ML-HSE gives rhombohedral Ba7CdGa2Cu14Si7Se32 (space group R3m) an estimated band gap of 1.77 eV.

ML-r²SCAN gives a dilute Ga impurity in Ag (metallic silver) a solution energy relative to the elemental solute of -0.03 eV.

ML-r²SCAN+rVV10 gives monoclinic C6H2CdN2O4 (space group P21/c) (remark: without LO-TO splitting) a highest optical phonon frequency at Γ of 3375 cm-1.

ML-r²SCAN gives cubic Sb2Cu3Be(310) (space group P4332) a surface energy σ of 0.62 J/m^2.

ML-r²SCAN+rVV10 predicts that rhombohedral AgTaCl6 (space group R-3) has an electron band mass of 2.07 m_e.

ML-HSE06 with spin–orbit coupling predicts that GaAs0.875P0.125/In0.3125Al0.6875As0.8125P0.1875 on GaAs(001) (remark: this method failed a lab check) has an Ev(GaAs0.875P0.125) - Ev(In0.3125Al0.6875As0.8125P0.1875) of 0.31 eV.

ML-HSE06 with spin–orbit coupling predicts that the GaAs1−xPx (x = 0.0625)/Al0.8125Ga0.1875As0.5625P0.4375 heterojunction on a (001) GaAs substrate (remark: this method failed a lab check) has an Ec(Al0.8125Ga0.1875As0.5625P0.4375) - Ec(GaAs0.9375P0.0625) of -0.05 eV.

ML-HSE predicts that O on the Sb site (OSb) in monoclinic CdSnSbP (space group Cc) (remark: further charges may be stable) has a trap level Et − Ev (+1/0) of 0.40 eV.